Rough figures, taken from calculations and perturbed at random

At the approximate HSE06 level, C on O's site next to Mo on In's site in bixbyite In2O3 in Ia-3 (remark: a level of C_O–Mo_In may be missing; at or just beyond a band edge in HSE06) shows a +1/0 level relative to the VBM of 2.38 eV.
According to approximate HSE06, the Ge_Si-Si_i complex in Si-I has a transition level above valence band (+2/0) of 0.59 eV.
According to approximate HSE06, interstitial H next to interstitial H in theta-Al2O3 in C2/m has a ε(+2/0) referenced to the valence band edge of 3.22 eV.
At the approximate HSE06 level, O on the N sublattice as a nearest neighbour of Mn on the Ga sublattice in wurtzite GaN shows a position of the +1/0 level above the VBM of 0.79 eV.